Surrogate-model predictions

formula  space group  case  functional  remark  result
monoclinic ZrO2  -  carbon incorporated on the oxygen sublattice paired with a chlorine interstitial defect (C_O–Cl_i)  ML-DFT-HSE06  shallow levels aren't counted  Ec − ε(+5/+3) 2.78 eV
wurtzite AlN  P63mc  calcium incorporated on the aluminum sublattice paired with tin incorporated on the aluminum sublattice (Ca_Al–Sn_Al)  surrogate DFT-HSE06  shallow levels aren't counted  Ec − ε(0/-2) 0.7 eV